Estimates, from a fitted model

Columns: ML-estimated Debye characteristic temperature [K]; ML-estimated formation enthalpy [eV/atom]; ML-estimated bulk modulus B [gigapascals]; ML-estimated thermal conductivity [W m⁻¹ K⁻¹]; ML-estimated melting temperature [kelvin]
MnSnNiTe: 190 -0.31 65 6.6 1079
Fe0.9Ga0.1: 400 -0.05 142 22 1466
Ag(FeS)2: 270 -0.38 72 1.9 1230
Zr3NiB7: 790 -0.87 218 36 2638
cubic Pt15Rh15W2 (Pm-3m): 340 -0.06 285 47 1886
Mo0.76W0.24: 430 -0.03 278 130 2871
Li0.88Nb3O0.62N3.38: 460 -1.38 227 14 2168
P63mc Zn0.68Fe0.32S: 320 -0.85 69 3.7 1570